Machine-learning estimates, not calculations

hexagonal MnSb (10-11) on a tetragonal Th2N2Te (101) substrate | ML-estimated r2SCAN+rVV10 (remark: this method failed a lab check: work of separation) | W_sep 1.56 J m-2
hexagonal ZnO (11-20) on a γ-Mg2GeO4 (111) substrate | ML-estimated r2SCAN+rVV10 | W_sep 1.8 J m-2
Pmc21 AlInN2(010) [wurtzite (10-10)] on I41/a SrZnF4(001) | ML-estimated r2SCAN+rVV10 | W_sep 1.28 J m-2
hexagonal Hf3Al3C5 (0001) on an orthorhombic LaAsTe (001) substrate | ML-estimated r2SCAN+rVV10 (remark: this method failed a lab check: work of separation) | W_sep 1.54 J m-2
hexagonal Be (0001) on an ε-GaSe (0001) substrate | ML-estimated r2SCAN+rVV10 (remark: this method failed a lab check: work of separation) | W_sep 0.34 J m-2
B2 SmRh (110) on a hexagonal Mo2GaC (10-12) substrate | ML-estimated r2SCAN+rVV10 | W_sep 3.14 J m-2
cubic PrB6 (111) on a face-centered cubic Au (100) substrate | ML-estimated r2SCAN+rVV10 | W_sep 1.86 J m-2
I4/mcm Fe2B(001) on Im-3m Li(100) | ML-estimated r2SCAN+rVV10 | W_sep 2.85 J m-2
Fm-3m ScS(100) on P4132 Nb3Al2C(100) | ML-estimated r2SCAN+rVV10 | W_sep 2.12 J m-2
P4/nmm ZrS(001) on Fd-3m ZrMo2(100) | ML-estimated r2SCAN+rVV10 | W_sep 2.1 J m-2
monoclinic Pt3Si (110) on a trigonal SrMg2Bi2 (10-11) substrate | ML-estimated r2SCAN+rVV10 (remark: this method failed a lab check: work of separation) | W_sep 1.62 J m-2
hexagonal Be (0001) on a monoclinic PaOBr3 (10-1) substrate | ML-estimated r2SCAN+rVV10 (remark: this method failed a lab check: work of separation) | W_sep 0.18 J m-2
Fm-3m Co(110) on P63mc ZnO(10-10) | ML-estimated r2SCAN+rVV10 (remark: this method failed a lab check: work of separation) | W_sep 1.68 J m-2
Fddd TiGe2(010) on P63/mmc Na3As(10-10) | ML-estimated r2SCAN+rVV10 (remark: this method failed a lab check: work of separation) | W_sep 0.88 J m-2
monoclinic BiVO4 (110) on a cubic Rb2O (110) substrate | ML-estimated r2SCAN+rVV10 | W_sep 1.33 J m-2
tetragonal Ta5Ge3 (110) on a brownmillerite Ca2Al2O5 (010) substrate | ML-estimated r2SCAN+rVV10 (remark: this method failed a lab check: work of separation) | W_sep 2.41 J m-2